Formula, Space group, Functional, Result
monoclinic cesium hydrogen sulfide (CsSH), "P21/m, #11", ML-r2SCAN+rVV10, phonon free energy F_ph(50 K) 81.4 meV per atom
SrCd2WN4, I-42m, ML-r2SCAN meta-GGA, maximum phonon frequency 898 cm-1
Cu2ZnSiTe3Po, Cm, ML-r2SCAN meta-GGA, stiffness coefficient c11 93 GPa
trigonal calcium sulfhydrate (Ca(SH)2), "P-3m1, #164", ML-r2SCAN+rVV10 shifted to the HSE06 gap, refractive index extrapolated to infinite wavelength 1.87
hexagonal Br9Cs3Fe2, "P63/mmc, #194", ML-r2SCAN+U+rVV10 shifted to the HSE06 gap, n at 589 nm 2.13
YSbSe4, Pnma, ML-r2SCAN+rVV10, ΔE_f with SOC -1.00 eV per atom
monoclinic AlCY2, "C2/m, #12", ML-r2SCAN+rVV10, imaginary dielectric function ε_2 (interband only) at 3 eV 8.3
"HgZnTe (Hg fraction 0.625)/HgCdTe (Hg fraction 0.3125) heterojunction, strained to CdTe (001)", -, ML-HSE06 with spin–orbit coupling, estimated band gap of Hg0.625Zn0.375Te 0.258 eV